Estimates for ideal, clean interfaces

Q: What does surrogate r2SCAN+rVV10 give for InSe(0001) (P-6m2) deposited on ZrO₂(101) (P4₂/nmc)?
A: The work of separation is 0.29 J m-2.

Q: What does surrogate r2SCAN+rVV10 give for Hf(0001) on TiC(001) (rock salt structure) (remark: this method has passed no lab check, and failed one on pairs that react)?
A: The work of separation is 3.53 J m-2.

Q: What does surrogate r2SCAN+rVV10 give for Fm-3m SnF3(100) on Fm-3m NaF(100)?
A: The work of separation is 0.2 J m-2.

Task: estimate the surrogate r2SCAN+rVV10 result for I4/mmm WSi2(001) on Fm-3m ScB12(110).
Answer: work of separation 3.3 J m-2

Task: estimate the surrogate r2SCAN+rVV10 result for CoB(110) (Pnma) deposited on Cu₂ZnGeSe₄(001) (I-42m) (remark: this method failed a lab check: work of separation).
Answer: work of separation 1.61 J m-2

Q: What does surrogate r2SCAN+rVV10 give for LaSn₃(110) (Pm-3m) deposited on Ti₄O₅(001) (I4/m)?
A: The work of separation is 1.13 J m-2.

Q: What does surrogate r2SCAN+rVV10 give for HfGe₂(010) (Cmcm) deposited on Al₂O₃(11-23) (R-3c) (remark: this method failed a lab check: work of separation)?
A: The work of separation is 1.64 J m-2.

Q: What does surrogate r2SCAN+rVV10 give for ThNi₂(10-10) (P6/mmm) deposited on PtSn(10-10) (P6₃/mmc)?
A: The work of separation is 3.01 J m-2.